Surrogate-model predictions

crystal, theory, remark, interfacial work of separation [J/m^2]
Nb₃Sn (100)/ZrN (100) interface, ML-r2SCAN+rVV10, -, 2.7
Pd (111)/Li-terminated LiAlO₂ (101), ML-r2SCAN+rVV10, this method failed a lab check: a work of adhesion's change between two substrates, 0.8
P6/mmm SrPd5(10-10) on Pnma Ni3B(001), ML-r2SCAN+rVV10, -, 4.4
Nb₄AlC₃ (0001)/Th₃N₄ (0001) interface, ML-r2SCAN+rVV10, this method failed a lab check: work of separation, 2.6
Fm-3m ZrB12(111) on Pnma Cr3C(010), ML-r2SCAN+rVV10, -, 6.9
Nb₂AlC (0001)/IrO₂ (110) interface, ML-r2SCAN+rVV10, -, 5.1
I4/mcm Ta5Si3(110) on Fm-3m Ir(111), ML-r2SCAN+rVV10, -, 5.4
hexagonal Co (10-10)/NaCl (110) interface, ML-r2SCAN+rVV10, this method failed a lab check: work of separation, 0.8
Zr₃Al₃C₅ (0001)/Sb (0001) interface, ML-r2SCAN+rVV10, -, 1.3
AuSn (10-11)/KCl (100) interface, ML-r2SCAN+rVV10, this method failed a lab check: work of separation, 0.3
WSi₂ (110)/hexagonal MoTe₂ (0001) interface, ML-r2SCAN+rVV10, this method failed a lab check: work of separation, 0.8
Im-3m Na(111) on P42/mmc PtS(110), ML-r2SCAN+rVV10, this method failed a lab check: work of separation, 1.9
As (0001)/V₃Ge (111) interface, ML-r2SCAN+rVV10, -, 3.2
Sb₂Te₂Se (0001)/LaSeF (10-12) interface, ML-r2SCAN+rVV10, -, 0.4
Sb(0001) on O-ended PtCoO2(0001) (delafossite structure), ML-r2SCAN+rVV10, "this method has passed no lab check, and failed one on pairs that react", 1.5
PaIr₃ (111)/Si (111) interface, ML-r2SCAN+rVV10, this method failed a lab check: work of separation, 3.6